In place of calculations or measurements, all entries below give a machine-learned model's estimate of what the named method would yield. Some random noise has been added.

If you need the relaxed work of adhesion for the Ru(0001)/PbO(001) (litharge structure) junction incorporating N at an areal density of 3.2 nm^-2 (remark: this method failed a lab check: a work of adhesion's change between two substrates), surrogate r2SCAN+rVV10 gives about 0.77 J/m².
For an overlayer of Ti(0001) on ScN(001) (rock salt structure) with an amount of C equivalent to 0.90 ML at the buried interface (remark: not checked against measurements), we find the surrogate r2SCAN relaxed separation work to be 2.3 J/m².
When Sb(0001)/β-gallia-type Al2O3(100) with 1.1e15 atoms/cm² of B between film and substrate (remark: this method failed a lab check: a work of adhesion's change between two substrates) is treated with surrogate r2SCAN+rVV10, the work of separation after relaxation is about 0.4 J/m2.
When In(101) on tungsten carbide-type TaN(10-10) with an amount of Zr equivalent to 2/3 ML where the two meet (remark: not checked against measurements) is treated with surrogate r2SCAN, the relaxed separation work is 2.3 J/m2.
In surrogate r2SCAN, the relaxed work of adhesion associated with an interface holding a sheet density of 2.8e14 P atoms per cm² between Al(001) and rock salt-type LiF(001) (remark: not checked against measurements) is 0.29 J/m².
The surrogate r2SCAN+rVV10 work of separation (relaxed, with the impurity staying on whichever surface gives the lower energy) for an interface holding H at an areal density of 6.5 nm^-2 between K(110) and rock salt-type TaN(110) (remark: this method has passed no lab check, and failed one on pairs that react) is about 1.46 J/m2.
The table lists the surrogate r2SCAN relaxed work of separation for rock salt-type LiF(110) coated with In(101), with Mg at a dose of 4.5e14 cm^-2 at the boundary (remark: not checked against measurements) as 0.73 J/m2.
Evaluating the interfacial work of separation (both surfaces relaxed, impurity retained by the one that binds it more strongly) for Re-ended rhenium diboride-type ReB2(0001) coated with RuAl(110), with a sheet density of 2.9e14 Cl atoms per cm² at the boundary (remark: this method has passed no lab check, and failed one on pairs that react) with surrogate r2SCAN+rVV10 gives 1.8 J/m².
Method: surrogate r2SCAN+rVV10; property: interfacial work of separation; structure: the Ti(0001)/CaF2(111) (fluorite structure) interface after the addition of F impurities at 3.4e14 cm⁻² (remark: this method failed a lab check: a work of adhesion's change between two substrates); value: about 0.7 J/m2.
Within surrogate r2SCAN+rVV10, the relaxed work of adhesion for a film of Tl(0001) on Ti-ended 211 MAX-type Ti2AlC(0001) with O at an areal density of 5.5 nm^-2 at the interface (remark: this method has passed no lab check, and failed one on pairs that react) comes to about 1.07 J/m².
The work of separation (relaxed, with the impurity staying on whichever surface gives the lower energy) obtained with surrogate r2SCAN for orthorhombic perovskite-type LaScO3(100) coated with Co(0001), with a sheet density of 8.7e14 H atoms per cm² at the boundary (remark: not checked against measurements) is 0.9 J/m².
The surrogate r2SCAN+rVV10 value of the work of separation (relaxed, with the impurity staying on whichever surface gives the lower energy) for CoAl(110) bonded to TaN(11-20) (ε-TaN structure) with Mn at a coverage of 0.14 ML in between (remark: this method has passed no lab check, and failed one on pairs that react) is 2.2 J/m².
Method: surrogate r2SCAN+rVV10; property: separation energy per unit area (after relaxation, impurity kept on the side that minimizes the energy); structure: the Co(0001)/SiO2(0001) (quartz structure) interface after the addition of 4.9e14 F atoms per square centimetre (remark: this method failed a lab check: a work of adhesion's change between two substrates); value: 0.3 J/m2.
The surrogate r2SCAN+rVV10 value of the work of separation (relaxed separated slabs minus the joined interface, per unit area, with the impurity on its preferred side) for the Ir(111)/PtCoO2(01-12) (delafossite structure) boundary decorated with 10.1 atoms of F per square nanometre (remark: this method has passed no lab check, and failed one on pairs that react) is 1.88 J/m2.
The relaxed separation work (lower of the values for leaving the impurity on the film or on the substrate) that surrogate r2SCAN assigns to the Ag(111)-on-YB6(111) (calcium hexaboride structure) interface carrying S at an areal density of 5.8 nm^-2 (remark: not checked against measurements) is about 0.2 J/m2.
For an interface holding Cr at 0.31 monolayer coverage between Au(001) and Fe2P-type Pd2Si(0001) (remark: not checked against measurements), the surrogate r2SCAN interfacial work of separation is 2.0 J/m².
The surrogate r2SCAN+rVV10 number for the relaxed interfacial work of separation of the Cr(110)/antifluorite-type Na2O(111) junction incorporating 5.8e14 O atoms per square centimetre (remark: this method failed a lab check: a work of adhesion's change between two substrates) is about 0.68 J/m².
As for the Pd(001)-on-corundum-type Al2O3(11-20) interface carrying N at a dose of 5.6e14 cm^-2 (remark: not checked against measurements), the work of separation after relaxation with surrogate r2SCAN comes out at 0.5 J/m².
